Estimates from a network trained on simulations for possibly hypothetical materials.

We ran ML-r2SCAN+rVV10 on a bilayer of CdC4N2H4Cl2 (remark: this method failed a lab check) and found that its W_sep is 0.32 J m-2.

When bilayer SiCH3F3 is calculated with ML-r2SCAN+rVV10 (remark: this method failed a lab check), the W_sep is 0.19 J m-2.

When bilayer ZrTe5 is calculated with ML-r2SCAN+rVV10 (remark: this method failed a lab check), the W_sep is 0.27 J m-2.

We ran ML-r2SCAN+rVV10 on a bilayer of TaFeSe3 (remark: this method failed a lab check) and found that its W_sep is 0.31 J m-2.

When bilayer VOF2 is calculated with ML-r2SCAN+rVV10 (remark: this method failed a lab check), the W_sep is 0.38 J m-2.

When a bilayer of CrAs2S7 is calculated with ML-r2SCAN+rVV10 (remark: this method failed a lab check), the W_sep is 0.24 J m-2.

We ran ML-r2SCAN+rVV10 on a bilayer of LiV2S4 (remark: this method failed a lab check) and found that its W_sep is 0.38 J m-2.

We ran ML-r2SCAN+rVV10 on a bilayer of ZrTe (remark: this method failed a lab check) and found that its W_sep is 0.49 J m-2.

When a bilayer of YCBr is calculated with ML-r2SCAN+rVV10 (remark: this method failed a lab check), the W_sep is 0.23 J m-2.

When a bilayer of PdAsSe is calculated with ML-r2SCAN+rVV10 (remark: this method failed a lab check), the W_sep is 0.46 J m-2.

When a bilayer of CaI2O4 is calculated with ML-r2SCAN+rVV10 (remark: this method failed a lab check), the W_sep is 0.45 J m-2.

We ran ML-r2SCAN+rVV10 on bilayer Al2Pb4O11 (remark: this method failed a lab check) and found that its W_sep is 0.42 J m-2.

We ran ML-r2SCAN+rVV10 on a bilayer of PtInP2Se6 (remark: this method failed a lab check) and found that its W_sep is 0.28 J m-2.

When a bilayer of CdAlGaS4 is calculated with ML-r2SCAN+rVV10 (remark: this method failed a lab check), the W_sep is 0.28 J m-2.

When a bilayer of Sb2BiS2 is calculated with ML-r2SCAN+rVV10 (remark: this method failed a lab check), the W_sep is 0.37 J m-2.

We ran ML-r2SCAN+rVV10 on bilayer YCI (remark: this method failed a lab check) and found that its W_sep is 0.24 J m-2.